Machine-learning estimates for known or invented materials.

Formula, Symmetry, Method, Modulus of elasticity in shear [GPa]
RuP2, No. 58, ML-r2SCAN+rVV10, 157
GaBiO3, Pnma, ML-DFT (r2SCAN), 77
LaSi2, No. 63, ML-DFT (r2SCAN), 44
Zn3Ni2CN2, No. 42, ML-r2SCAN+rVV10, 51
Lu2Ca, No. 191, ML-DFT (r2SCAN), 23
MgCoAs2O7, No. 5, ML-r2SCAN+U+rVV10, 51
BaZn2Si2O7, No. 62, ML-DFT (r2SCAN), 32
B12H13CdNO6S2, P21, ML-r2SCAN+rVV10, 7